Machine-learning estimates, not calculations

When the ScB2(10-11) (P6/mmm)/Yb(100) (Fm-3m) interface is calculated with ML-r2SCAN+rVV10, the interfacial work of separation is 2.14 J m-2.